Surrogate-model predictions

NbIr3(100) (Pm-3m)/YP(100) (Fm-3m) interface by ML-predicted r2SCAN+rVV10 -> W_sep 3.89 J/m²
TiC(100) (Fm-3m)/TiO(20-1) (C2/m) interface by ML-predicted r2SCAN+rVV10 -> W_sep 4.04 J/m²
Pm-3m Ti3InN(110) on Pnma LaYO3(100) by ML-predicted r2SCAN+rVV10 (remark: this method failed a lab check: work of separation) -> W_sep 2.41 J/m²
InS(010) (Pnnm)/InSb(110) (F-43m) interface by ML-predicted r2SCAN+rVV10 -> W_sep 0.63 J/m²
Cu(001)–Li2SiO3(100) interface by ML-predicted r2SCAN+rVV10 (remark: this method failed a lab check: a work of adhesion's change between two substrates) -> W_sep 0.52 J/m²
BaNbO3(110) (Pm-3m)/Sc2S3(001) (Fddd) interface by ML-predicted r2SCAN+rVV10 (remark: this method failed a lab check: work of separation) -> W_sep 1.25 J/m²
TiN(100) (Fm-3m)/Pt2Si(101) (I4/mmm) interface by ML-predicted r2SCAN+rVV10 -> W_sep 1.82 J/m²
Fm-3m NiSi2(111) on P63/mmc Ti(10-10) by ML-predicted r2SCAN+rVV10 -> W_sep 4.07 J/m²
YPd3(110) (Pm-3m)/Sr2SnS4(010) (Ama2) interface by ML-predicted r2SCAN+rVV10 (remark: this method failed a lab check: work of separation) -> W_sep 1.28 J/m²
TaN(10-11) (P-6m2)/Rh2P(100) (Fm-3m) interface by ML-predicted r2SCAN+rVV10 -> W_sep 5.29 J/m²
Sr2Ru3O10(10-1) (C2/m)/ZrAl3(001) (I4/mmm) interface by ML-predicted r2SCAN+rVV10 -> W_sep 4.67 J/m²
PdHg(110) (P4/mmm)/K3OI(110) (Pm-3m) interface by ML-predicted r2SCAN+rVV10 (remark: this method failed a lab check: work of separation) -> W_sep 0.38 J/m²
Co2AlSi2(11-20) (P-3m1)/Mo2C(010) (Pbcn) interface by ML-predicted r2SCAN+rVV10 -> W_sep 3.85 J/m²
Ba2ZnAs2(110) (Ibam)/CdCl2(0001) (R-3m) interface by ML-predicted r2SCAN+rVV10 -> W_sep 0.29 J/m²
Pt(110) (Fm-3m)/BaPd(010) (Cmcm) interface by ML-predicted r2SCAN+rVV10 -> W_sep 2.47 J/m²
TaGe2(10-11) (P6_222)/Ta2C(10-10) (P-3m1) interface by ML-predicted r2SCAN+rVV10 -> W_sep 4.51 J/m²
Cu6Sn5(100) (C2/c)/Na(110) (Im-3m) interface by ML-predicted r2SCAN+rVV10 -> W_sep 1.24 J/m²
NiSi(011) (Pnma)/TaP(103) (I4_1md) interface by ML-predicted r2SCAN+rVV10 -> W_sep 2.25 J/m²
InBr(010) (Cmcm)/Sr3P2O8(0001) (R-3m) interface by ML-predicted r2SCAN+rVV10 -> W_sep 0.44 J/m²
Pbcn W2C(101) on Pm-3m YPd3(110) by ML-predicted r2SCAN+rVV10 -> W_sep 3.87 J/m²
Pt(111)–BaO-terminated BaZrO3(001) interface by ML-predicted r2SCAN+rVV10 (remark: this method failed a lab check: a work of adhesion's change between two substrates) -> W_sep 1.05 J/m²
CuTe(001) (Pmmn)/SrSi6N8(010) (Imm2) interface by ML-predicted r2SCAN+rVV10 (remark: this method failed a lab check: work of separation) -> W_sep 0.28 J/m²
Ce(111)–ThO2(110) interface by ML-predicted r2SCAN+rVV10 (remark: this method failed a lab check: a work of adhesion's change between two substrates) -> W_sep 1.78 J/m²
MgTiO3(01-12) (R-3)/ZrS3(001) (P2_1/m) interface by ML-predicted r2SCAN+rVV10 -> W_sep 0.39 J/m²